Formula & Symmetry & Method & Predicted band-gap energy [eV] \\
\hline
Sr11Ge4N6 & C2/m & ML-DD-r2SCANH with spin-orbit coupling & 0.7 \\
AgV(SO4)2 & No. 148 & ML-HSE06 & 3.2 \\